A fitted model's guesses for real and hypothetical materials (not calculations):

[ML-r2SCAN] monoclinic Pd4RhNi in C2/m: estimated bandgap energy = 0.0 eV